Approximate values: calculated results with some random noise added.

The approximate HSE06 + SOC data give the valence band offset Ev(GaSb) − Ev(InAs₀.₆₂₅Sb₀.₃₇₅) for GaSb/InAs0.625Sb0.375 on GaSb(001) (remark: a layer has next to no gap) as 0.23 eV.
The binding energy of the complex for neutral pair from neutral constituents (energy cost of separating the pair) for the Se(Si)-Siᵢ complex in diamond cubic Si (Fd3̄m, no. 227) (remark: Se_Si–Si_i(0) has rearranged away from the named sites), according to approximate HSE06, is about 3.3 eV.
The energy change on segregation from the bulk for the B_Si defect at film site 10 of Si/a-Ti₀.₅₀Si₀.₅₀ interface sample 17 (coordination environment: 6 Ti, 1 Si), according to approximate r2SCAN (Ansatz, on VASP's structure, k points: 4), is -0.6 eV.
For cubic CdTe (100) on a cubic KBr (100) substrate, we find the approximate r2SCAN+rVV10 with HSE06 band edges conduction band offset Ec(CdTe) − Ec(KBr) to be about -1.62 eV.
The (-/2-) double acceptor level above the valence band obtained with approximate HSE06 for the C(S)-Se(S) complex in 2H-MoS₂ (P6₃/mmc, no. 194) (remark: C_S–Se_S(-1) has its parts in two layers; C_S–Se_S(-2) has its parts in two layers) is 1.64 eV.
Approximate HSE06 binding energy of the complex for p-type limit, EF = Ev (energy cost of separating the pair) for the V(C)-Hᵢ complex in 3C-SiC (remark: the atom fills the vacancy): 1.0 eV.
